Machine-learning estimates, not calculations

wurtzite BeO, potassium at a beryllium site paired with strontium at a beryllium site by ML-predicted HSE06 => charge-conserving binding energy for K_Be(-1) + Sr_Be(-1) → K_Be–Sr_Be(-2) 0.42 eV
silicon, Ag on the Si sublattice and the Si_i defect side by side by ML-estimated HSE06 => binding energy (positive if they attract) (between neutral defects) 3.09 eV